Machine-learning estimates, not calculations

Task: estimate the ML-HSE06 hybrid DFT result for La on the Hf site adjacent to the O self-interstitial in m-hafnium oxide (remark: shallow levels aren't counted).
Answer: donor level (+/0) above Ev 1.22 eV

Task: estimate the surrogate HSE06 hybrid DFT result for Al on the C site adjacent to As on the Si site in 4H-silicon carbide.
Answer: Eb (Al_C^{-} + As_Si^{+} ⇌ (Al_C–As_Si)^{0}, > 0 is attractive) 1.18 eV